K2Ge2SBr2F8 (I4/mmm) by ML-DD-r2SCANH with spin-orbit coupling → excess of the least direct gap over the band gap by DD-r2SCANH 0.004 eV
tetragonal Hf(TeO₃)₂ (P4̄2m, no. 111) by ML-DD-r2SCANH with spin-orbit coupling → excess of the least direct gap over the band gap by DD-r2SCANH 0.044 eV
orthorhombic GeS₂ (germanium disulfide) (Fdd2, no. 43) by ML-DD-r2SCANH with spin-orbit coupling → excess of the least direct gap over the band gap by DD-r2SCANH 0.026 eV
monoclinic Sr₂CdSe₃ (C2/c, no. 15) by ML-DD-r2SCANH with spin-orbit coupling → excess of the least direct gap over the band gap by DD-r2SCANH 0.000 eV